Properties predicted by machine learning for possibly hypothetical materials (not first-principles results).

With ML-r2SCAN meta-GGA, we obtain for InSr (Fdd2, orthorhombic) a bulk modulus of 29.3 GPa. With ML-HSE06+SOC, we obtain for Ga₀.₅₆₂₅Al₀.₄₃₇₅N/Zn₀.₇₅Mg₀.₂₅O, strained to ZnO (0001) (remark: this method failed a lab check) a valence band offset Ev(Al₀.₄₃₇₅Ga₀.₅₆₂₅N) − Ev(Mg₀.₂₅Zn₀.₇₅O) of -0.03 eV.